These calculated values have been blurred a little, so none is exact

| compound | space group | system | functional | remark | result |
|---|---|---|---|---|---|
| HfO2 | Pca21 | Sr on the Hf sublattice adjacent to Y on the Hf sublattice | approximate HSE06 | the host may rearrange around Sr_Hf–Y_Hf(+1); the host may rearrange around Sr_Hf(+1) | binding energy (attraction positive) for Sr_Hf(+1) + Y_Hf(0) → Sr_Hf–Y_Hf(+1) 0.41 eV |
| wurtzite GaN | - | interstitial F beside Sn on the Ga site | approximate HSE06 | - | +1/0 level, VBM-referenced 0 eV |
| monoclinic Ga2O3 | - | C_O-Ge_Ga complex | approximate HSE06 | - | +1/0 level, VBM-referenced 3.03 eV |
| monoclinic ZrO2 | P21/c | C_O-Ge_Zr complex | approximate HSE06 | - | binding energy associated with C_O(-2) + Ge_Zr(0) → C_O–Ge_Zr(-2) 1.52 eV |